Formula	Symmetry	System	Functional	Remark	Result
Ba$_2$SiW	P2$_1$/m	-	ML-r2SCAN	-	modulus of rigidity 11.1 GPa
Cr$_2$NiO$_8$Sn	C2/m	-	ML-r²SCAN+U	-	effective mass of a hole (m*$_h$) 3.03 m_0
AgIrTi (11$\bar{2}$3)	R$\bar{3}$	-	ML-r2SCAN	-	surface energy 1.56 J/m2
BaLa3Cd2AgPb14	Pm	-	ML-r2SCAN	-	formation energy from the elements -0.36 eV/atom
SrSn$_2$Br$_6$·5H$_2$O	C2/c	-	ML-HSE06	-	estimated bandgap energy 4.20 eV
amorphous In39Ge53Se8	-	-	ML-r²SCAN+rVV10	a learned potential made the glass	material density 6.03 g/cm3
ISbTe (11$\bar{2}$0)	P3m1	from the bulk band edges	ML-HSE06	-	VBM depth below vacuum 5.44 eV
α-Ta	-	isolated Nb solute atom	ML-r2SCAN	-	enthalpy of dissolution of the solute from its elemental form 0.06 eV
monolayer GaS on Mg(0001)	-	-	ML-r²SCAN+rVV10 with HSE06 band edges	this method failed a lab check	n-type Schottky barrier 0.44 eV
hexagonal WC(10$\bar{1}$0)/tetragonal CaHI(001) Schottky contact	-	-	ML-r²SCAN+rVV10 with HSE06 band edges	this method failed a lab check	n-type Schottky barrier 2.68 eV
BaZn3O4	R-3m	-	ML-r²SCAN+rVV10	-	effective mass of a hole (m*$_h$) 1.60 m_0
C$_8$H$_{12}$Br$_2$Se	C2/c	-	ML-HSE06	-	estimated bandgap energy 3.62 eV